| Crystal | Symmetry | Theory | abs. cross section per particle volume (small sphere in water, 700–1350 nm) [μm²/μm³] |
|---|---|---|---|
| Cr2MnCo2 | Immm | ML-r2SCAN meta-GGA | 3.50 |
| Ti2PtAg5 | Pm | ML-r2SCAN meta-GGA | 4.78 |
| orthorhombic Ca2CuGeSi2 | Fmmm | ML-r2SCAN meta-GGA | 5.17 |
| hexagonal MnTa6Ge6 | P6/mmm | ML-r2SCAN meta-GGA | 4.50 |
| rhombohedral LaSc2Zn2Ir2Pd4 | R3m | ML-r2SCAN meta-GGA | 4.62 |
| tetragonal LaNiCo4Si2 | P4/mmm | ML-r2SCAN meta-GGA | 4.52 |
| cubic CoNiKGa | F-43m | ML-r2SCAN meta-GGA | 6.07 |
| orthorhombic ScGa5 | Cmmm | ML-r2SCAN meta-GGA | 2.05 |
| orthorhombic WRuAl | Cmcm | ML-r2SCAN meta-GGA | 4.82 |
| cubic TiMnRhIr | F-43m | ML-r2SCAN meta-GGA | 3.69 |
| Au4Sn2InSb | I4/mmm | ML-r2SCAN meta-GGA | 1.80 |
| LaPd4As3 | P4/mmm | ML-r2SCAN meta-GGA | 7.93 |
| monoclinic SrHf2Zr3N6 | C2/m | ML-r2SCAN meta-GGA | 3.82 |
| cubic Ca5Re24 | I-43m | ML-r2SCAN meta-GGA | 3.16 |
| monoclinic Mg12Ta6Al2SiAg3 | Pm | ML-r2SCAN meta-GGA | 4.09 |
| orthorhombic AgRu3In2 | Cmmm | ML-r2SCAN meta-GGA | 4.92 |
| hexagonal TiC | P-6m2 | ML-r2SCAN meta-GGA | 4.84 |
| rhombohedral LaIr | R-3m | ML-r2SCAN+rVV10 | 5.17 |
| monoclinic Sn2Pt4Bi | C2/m | ML-r2SCAN meta-GGA | 4.10 |
| Zr2PdBi | P21/m | ML-r2SCAN meta-GGA | 5.98 |
| tetragonal LaBi2Au2O4S2 | I4/mmm | ML-r2SCAN+rVV10 | 4.98 |
| YPdIrGe2 | P4/nmm | ML-r2SCAN meta-GGA | 5.81 |
| rhombohedral La3Ru7 | R-3m | ML-r2SCAN meta-GGA | 2.89 |
| cubic MgNi6ZnN2 | Fm-3m | ML-r2SCAN meta-GGA | 9.8 |